film of HfGa3 on 3C-SiC (110) by ML-r²SCAN with HSE06 band edges (remark: this method failed a lab check) → Schottky barrier to the conduction band 0.62 eV
LaGaO3 (Pnma), substitutional Si on the Ga site by ML-DD-RSH-CAM (remark: further charges may be stable) → E(0/+) - E_VBM 6.51 eV
Ba2YNbO6 (Fm-3m) by ML-r²SCAN → me* 0.75 m0
Ba4SbAsO (I4mm), As-on-O antisite, in the growth that favours it most by ML-r²SCAN+rVV10 with HSE06 band edges (remark: further charges may be stable) → formation energy ΔEf with the Fermi level at the center of the bandgap 2.35 eV
amorphous aluminum-boron-nitrogen-hydrogen (15 at.% Al, 12 at.% B, 63 at.% N and 10 at.% H, 1.827 g/cc) by ML-r²SCAN (remark: a learned potential made the glass) → dielectric constant κ (static) 6.86
Bi3Mn2NbO9 (R-3m) by ML-r²SCAN → modulus of rigidity (G) 39.3 GPa
AgTaO2F2 (P2_1/m) by ML-HSE → predicted band gap 4.31 eV
a-Ta21.6Ga9.7O68.7 by ML-r²SCAN+rVV10 (remark: a learned potential made the glass) → elastic modulus (E) 88 GPa
Ca2Y2Te5 (P-3m1) by ML-r²SCAN → ε∞ (r2SCAN) 6.80
LaSc2Al2CuSe6 (P-1), substitutional Mg on the Sc site by ML-r²SCAN+rVV10 with HSE06 band edges (remark: further charges may be stable) → E(0/+) - E_VBM 0.09 eV
KRaBP2O8 (Cc) by ML-r²SCANh → static k value 7.2
W5Si3 (I4/mcm), (210) surface by ML-r²SCAN → E_surf 2.49 J/m2
Y3RuCu2 (P-3m1), (10-10) surface by ML-r²SCAN → vacuum work function 2.94 eV
Ga2Ni5Pt4Rh3 (Fmm2) by ML-r²SCAN → ΔEf -0.22 eV/atom
Y8CAs3Te4 (R-3m) by ML-r²SCAN → predicted band gap 0.00 eV
junction between In0.9375Ga0.0625P0.5625Sb0.4375 and In0.25Al0.6875Ga0.0625As on a (001) GaSb substrate by ML-HSE06 + SOC (remark: this method failed a lab check) → band offset VBM(first layer) − VBM(second layer) 0.29 eV
La2Ti2S7 (P2_1) by ML-r²SCAN (remark: without LO-TO splitting) → top zone-centre optical mode 418 cm-1
Zr34Re3N35 (C2/m) by ML-GGA-PBEsol → ΔEf -1.77 eV/atom
film of YS on c-BN (001) by ML-r²SCAN → interfacial energy γ 3.20 J/m2
junction between AlAs0.875Sb0.125 and Zn0.625Cd0.375S0.5625Se0.4375 on a (001) GaAs substrate by ML-HSE06 + SOC (remark: this method failed a lab check) → band offset CBM(second layer) − CBM(first layer) -0.42 eV
K2MnMgI2Cl4 (P21/c), (111) surface by ML-r²SCAN+rVV10 → VBM depth below vacuum 5.72 eV
Cs2Ca3(SO4)4 (P2_1/c), (010) surface by ML-r²SCAN → VBM depth below vacuum 6.60 eV
CsRbSn2Te3O9 (P-31c) by ML-r²SCAN+rVV10 → me* 1.15 m0
CaLaTi30Mn2C17 (Pm), (100) surface by ML-r²SCAN → fluorine adsorption energy calculated with the r²SCAN functional -3.17 eV
La4Nb4ZnNi7O24 (R3m), substitutional Bi on the Nb site by ML-r²SCAN with HSE06 band edges (remark: further charges may be stable) → E(-/0) - E_VBM 1.60 eV
Ba3InN (Pm-3m) by ML-r²SCAN → predicted band gap 0.00 eV
cubic LaCrO3 by ML-r²SCAN+U (remark: without LO-TO splitting) → top zone-centre optical mode 650 cm-1
junction between In0.0625Ga0.9375As and In0.125Al0.875P on a (110) GaAs substrate by ML-HSE06 + SOC (remark: this method failed a lab check) → band offset VBM(first layer) − VBM(second layer) 0.91 eV
CsKIn2Sb8 (C2) by ML-r²SCAN+rVV10 → me* 0.32 m0
SnVTe4 (C2/m) by ML-HSE → predicted band gap 0.00 eV
amorphous tin-germanium-antimony-tellurium (34 at.% Sn, 19 at.% Ge, 18 at.% Sb and 29 at.% Te) by ML-r²SCAN+rVV10 (remark: a learned potential made the glass) → elastic modulus (E) 34.4 GPa
KNa16Li3F20 (Cc), at 300 K by ML-r²SCAN → κ_lat without phonon-isotope scattering 1.86 W/(m·K)